Estimated by a model fitted to DFT

Q: What does ML-predicted HSE06 give for Y at a site normally held by Ti and Ga occupying one Ti site on neighbouring sites in rutile TiO2?
A: The energy released by the reaction Ga_Ti(0) + Y_Ti(+1) → Ga_Ti–Y_Ti(+1) is 0.61 eV.

Task: estimate the ML-estimated HSE06 result for Cl substituting for O with an interstitial Ni atom as its nearest neighbour in bixbyite Sc2O3.
Answer: energy released by the reaction Cl_O(+1) + Ni_i(+3) → Cl_O–Ni_i(+4) -0.51 eV